To the reader: each result here is what a machine-learned model estimates the named functional would give, not a calculation or measurement. Some random noise has been added.

In ML-predicted HSE06, the pair stabilization energy (energy saved by combining two neutral defects into a neutral complex) associated with interstitial Cl and a substitutional Pd atom in adjacent positions in the germanium lattice is about 1.2 eV.
Density functional theory with ML-predicted HSE06 puts the neutral binding energy (referenced to the two isolated neutral defects, positive if pairing is favoured) for the first-neighbour pair formed by interstitial Ru and Fe at a site normally held by Ge in germanium at about 1.49 eV.
The vacancy-dopant cluster binding energy (amount by which the neutral cluster lies below all its isolated neutral parts) obtained with ML-predicted HSE06 for a monovacancy with three B and one P substituted in its first shell in silicon is 3.8 eV.
The ML-predicted HSE06 result for the full dissociation energy (cost of separating the cluster into a vacancy and individual dopants, all neutral) of a monovacancy with one Bi and three Te substituted in its first shell in germanium is 8.60 eV.
According to ML-predicted HSE06, the incremental binding energy (separate cluster and interstitial minus the combined complex, all neutral) for a single As2V defect in Ge (Fd-3m) after capturing the N_i defect equals about 1.79 eV.
For Zn occupying one Si site directly beside a single H interstitial in SiGe, ordered as zinc blende (the real alloy is random), ML-predicted HSE06 gives the neutral-pair binding energy (positive when the pair is more stable than its separate neutral parts) as 1.61 eV.
Note that the ML-predicted HSE06 neutral complex binding energy for the first-neighbour pair formed by the N_Ge substitutional defect and the S_i defect in Ge is about 2.5 eV.
The ML-predicted HSE06 result for the neutral-pair binding energy (positive when the pair is more stable than its separate neutral parts) of the first-neighbour pair formed by P at a site normally held by Si and an interstitial O atom in SiGe, ordered as zinc blende (the real alloy is random) is about 0.25 eV.
Next is Cd on a host lattice site and one F atom in an interstitial position side by side in germanium, where ML-predicted HSE06 puts the pair stabilization energy (energy saved by combining two neutral defects into a neutral complex) at about 1.19 eV.
The short answer is that the ML-predicted HSE06 pair binding energy (neutral charge states, negative if unbound) for the first-neighbour pair formed by an extra Zn atom between lattice sites and substitutional Au on the Si site in SiGe, ordered as zinc blende (the real alloy is random) is 1.78 eV.
This section concerns the Sn2InV complex in Si (Fd-3m), whose overall cluster binding energy (all species neutral, positive when more stable than the fully separated parts) in ML-predicted HSE06 is 3.2 eV.
What does ML-predicted HSE06 give for the complex binding energy (sum of the two neutral formation energies minus that of the neutral pair) of the O interstitial in the first coordination shell of the Cu-on-Ge substitution in SiGe, ordered as zinc blende (the real alloy is random)? about 0.7 eV.
